ML-DFT (r2SCAN) predicts that ScTi2Fe2Ni7 (space group P1) has an electronic density of states at the Fermi level N(EF) of 0.71 per eV per atom.